# Output of a DFT surrogate (not simulated directly)

With ML-r2SCAN, we obtain for Cu₂Zr₃ (P-3m1, #164) a colour CIELAB (L*) of 79.2. Calculations on Sn₈Fe₅Al₂Mn (I4mm, #107) with ML-r2SCAN yield an interband ε2 (5 eV) of 10.6. With ML-r²SCAN with HSE06 band edges, we obtain for TaB2 on Ge(110) (remark: this method failed a lab check) a hole barrier of 0.11 eV. Calculations on NiCoSb₄ (P2₁/c, #14) with ML-r2SCAN yield an interband ε2 (0.5 eV) of 22.8. With ML-r2SCAN, we obtain for BaZnGa6 (P4/mmm) a universal anisotropy index of 0.227. Calculations on O12H14CaAs8 (P21/c) with ML-r²SCAN + SOC yield a conduction spin splitting of 0.0 meV. With ML-HSE06, we obtain for GdKPo₂ (R-3m, #166) a predicted band gap with spin-orbit coupling of 0.90 eV. With ML-r²SCAN+rVV10 shifted to the HSE06 gap, we obtain for Hf₂Si₁₃H₁₂Se₆S₂ (P-1, #2) a refractive index at 589 nm (along c) of 2.86.